These notes report only estimates from a machine-learned model of what the named methods would give, not calculations or measurements. Some random noise has been added.

The ML-predicted DFT (r2SCAN) bulk-to-interface transfer energy (dopant energy at the best interface site minus that in the semiconductor) for an extra Cu atom between lattice sites at an interface site in the a-Hf2La2O7/silicon (100) stack (remark: an idealized interface; a learned potential made the glass) is 0.2 eV.
Checked the ML-predicted DFT (r2SCAN) segregation energy (minimum dopant energy over interface sites minus its energy within the semiconductor) for C on the Si sublattice at an interface site in the TaRu/silicon (111) stack (remark: an idealized interface) and got -0.5 eV.
For a system consisting of YCu2 on silicon (111) with the Co interstitial at the interface (remark: an idealized interface), the ML-predicted DFT (r2SCAN) interface segregation energy (referenced to the dopant inside the semiconductor, negative if the best interface site attracts it) is -1.8 eV.
Question: For Nb at an interstitial site at the plane of contact between La5Si3 and silicon (100) (remark: an idealized interface), what is the minimum segregation energy (interface minus semiconductor interior, at the most favourable site) in ML-predicted DFT (r2SCAN)? Answer: -1.45 eV.
Note that the ML-predicted DFT (r2SCAN) segregation energy (energy change on moving the dopant from inside the semiconductor to its most stable interface site) for Ga at a site normally held by Si at the boundary between silicon (110) and a film of trichromium silicide (remark: an idealized interface) is -0.62 eV.
The interface segregation energy (lowest-energy interface site minus semiconductor bulk site) for the titanium diboride/germanium (100) heterointerface hosting the S_i defect (remark: an idealized interface), according to ML-predicted DFT (r2SCAN), is about -2.7 eV.
Entry for an interstitial F atom at the buried interface of tantalum diboride-covered silicon (110) (remark: an idealized interface): ML-predicted DFT (r2SCAN) bulk-to-interface transfer energy (dopant energy at the best interface site minus that in the semiconductor) = -1.7 eV.
We report the ML-predicted DFT (r2SCAN) bulk-to-interface segregation energy for an extra Li atom between lattice sites at the interface between a-Dy0.6Hf0.4O1.7 and SiGe3 (001) (remark: an idealized interface; a learned potential made the glass) as -2.7 eV.
For a system consisting of a single Ta interstitial located at the silicon (100)/osmium boundary (remark: an idealized interface), the ML-predicted DFT (r2SCAN) best-site segregation energy (interface minus semiconductor interior) is -2.7 eV.
Q: What is the ML-predicted DFT (r2SCAN) best-site segregation energy for the YGe (CrB type)/germanium (100) heterointerface hosting Al on a host lattice site (remark: an idealized interface)? A: -1.4 eV.
Evaluating the interface segregation energy (referenced to the dopant inside the semiconductor, negative if the best interface site attracts it) for an interstitial Cr atom located at the SiGe (100)/NiGa boundary (remark: an idealized interface) with ML-predicted DFT (r2SCAN) gives -2.40 eV.
